Estimates for ideal, clean interfaces

Calculations on the fluorite-type PtIn2(111)/rhombohedral NiTiO3(0001) interface with ML-predicted r²SCAN+rVV10 (remark: this method failed a lab check: work of separation) yield a work of separation of 1.44 J/m².

Calculations on the zinc-blende ZnTe(111)A/hexagonal Li3P(0001) interface with ML-predicted r²SCAN+rVV10 yield a work of separation of 1.09 J/m².

With ML-predicted r²SCAN+rVV10, we obtain for the orthorhombic ZrSi(010)/cubic YB12(111) interface a work of separation of 4.03 J/m².

With ML-predicted r²SCAN+rVV10, we obtain for Au(111) on top of GaPO4(01−12) (remark: this method failed a lab check: a work of adhesion's change between two substrates) a work of separation of 0.36 J/m².